A fitted model's guesses for possibly hypothetical materials

With ML-r²SCAN and HSE06, we obtain for orthorhombic Mn₅Ge₃O₁₃ in Immm, orthorhombic a total (electronic + ionic) dielectric constant of 12.
Calculations on tetragonal Rb₃AcSc₂Te₆ in I4̄, tetragonal with ML-r²SCAN and r²SCAN+rVV10 yield a total (electronic + ionic) dielectric constant of 11.